{"formula": "Ba₂PtCuSn₆", "sg": "R3̄m", "xc": "ML-r2SCAN", "spectral reflectance R(λ) at 450 nm [%]": 59.8}
{"formula": "RuPtGaIn", "sg": "F4̄3m", "xc": "ML-r2SCAN", "spectral reflectance R(λ) at 450 nm [%]": 43.8}
{"formula": "Y8Ge2P", "sg": "C2/m", "xc": "ML-r2SCAN", "spectral reflectance R(λ) at 450 nm [%]": 43.1}
{"formula": "V6PtSi", "sg": "Pm-3", "xc": "ML-r2SCAN", "spectral reflectance R(λ) at 450 nm [%]": 61.1}
{"formula": "NaSnGeS₄", "sg": "Imma", "xc": "ML-r2SCAN", "spectral reflectance R(λ) at 450 nm [%]": 26.0}
{"formula": "In₅ZnGe₄", "sg": "I4/mmm", "xc": "ML-r2SCAN+rVV10", "spectral reflectance R(λ) at 450 nm [%]": 83.2}
{"formula": "Zr5GaSn3", "sg": "P63/mcm", "xc": "ML-r2SCAN", "spectral reflectance R(λ) at 450 nm [%]": 45.5}
{"formula": "SrScNi₂Cu", "sg": "I4̄m2", "xc": "ML-r2SCAN", "spectral reflectance R(λ) at 450 nm [%]": 51.4}
{"formula": "Ti₅Ag", "sg": "Cmmm", "xc": "ML-r2SCAN", "spectral reflectance R(λ) at 450 nm [%]": 51.0}
{"formula": "MnRhPdGa", "sg": "F-43m", "xc": "ML-r2SCAN", "spectral reflectance R(λ) at 450 nm [%]": 42.5}
{"formula": "ZrPtIn5", "sg": "P-31m", "xc": "ML-r2SCAN", "spectral reflectance R(λ) at 450 nm [%]": 57.6}
{"formula": "Ba₃Mg₂Ag₂Zn₄", "sg": "P3̄m1", "xc": "ML-r2SCAN", "spectral reflectance R(λ) at 450 nm [%]": 61.4}